ML estimates for possibly hypothetical materials (not calculations)

ThMnFeGa2 [I-4m2]; ML-r²SCAN; shear modulus: 51 GPa
Li2MgSnSe3S [Cm]; ML-r²SCAN+rVV10; shear modulus: 15 GPa
cubic InHg3Li3Sb4 [P-43m]; ML-r²SCAN+rVV10; shear modulus: 18 GPa
monoclinic MgK3CsO3 [Cc]; ML-r²SCAN; shear modulus: 13 GPa
orthorhombic Bi2AlY5 [Pbam]; ML-r²SCAN+rVV10; shear modulus: 35 GPa
Tb3Be2CoNiIr2 [P4/mmm]; ML-r²SCAN; shear modulus: 50 GPa
tetragonal CuMnHf6C3N6 [P4/nmm]; ML-r²SCAN; shear modulus: 161 GPa
CrW2N3 [Cmcm]; ML-r²SCAN; shear modulus: 167 GPa
Ba6Cu2N [P21/c]; ML-PBEsol; shear modulus: 7 GPa
rhombohedral KTh2P3O12 [R-3c]; ML-r²SCAN; shear modulus: 34 GPa
NiAu2Bi4 [R-3m]; ML-r²SCAN; shear modulus: 19 GPa
Cd2OS [I-42d]; ML-r²SCAN; shear modulus: 17 GPa